Surrogate-model predictions

{"compound": "Y(0001) on SiO2(110) (rutile structure)", "method": "ML-estimated r2SCAN+rVV10", "remark": "this method failed a lab check: a work of adhesion's change between two substrates", "ideal work of separation [J m⁻²]": 2.08}
{"compound": "TiS₂(0001) [P3̄m1]/Mg₂GeO₄(110) [Fd3̄m]", "method": "ML-estimated r2SCAN+rVV10", "ideal work of separation [J m⁻²]": 0.33}